Estimates, from a fitted model

compound | ML-estimated thermal conductivity [W/mK]
Ag2ZnGeSe4: 0.59
Lu3Ga5O12 garnet: 7.5
Ti0.96Hf0.04O2: 5.4
Na0.4Ag0.6F: 1.25
Y0.95Dy0.05PdSb: 1.94
BeCoP: 12.2
Mg8Sn3Si: 3.84
Zn2Ge: 21.4
Tb15GdO24: 4.64
Be3HCl7: 1.81
RhBr3: 1.96
K2YLuF8 [I4_1/a]: 2.75
BiGdO3: 1.47
Cr9Ba5Bi18: 3.86
NaLi2As: 3.41
Sr2CaSeS6: 1.51
Li2GeOs0.9Ru0.1O6: 3.34
SmAs4HO12: 3.03
MgTiSe3: 1.22
CsHfAgTe3: 0.452
KSrYbSbAs: 1.40
SnC: 161
Ba2MnN2: 1.58
Ni1.6Cu0.4SiO4: 4.92
HfSbIr: 7.5
RbGaSe2: 1.47
Sm2.85Bi0.15Ga5O12: 4.73
AgMgBi: 12.7
Sr0.96Ca4Eu0.04Te5: 3.07
RbZn2F5: 2.02
Tm2ZrS5: 1.55
CrP3O [R-3]: 7.8